Output of a DFT surrogate for known or invented materials (not first-principles results)

According to ML-r²SCAN, Fe2Ru5B2As in P4/mbm has an absorption of a small sphere in water (400 to 700 nm) of 10.2 μm²/μm³.
At the ML-r²SCAN level, Sr3Cu6Ga5 in Immm shows an absorption of a small sphere in water (400 to 700 nm) of 23.0 μm²/μm³.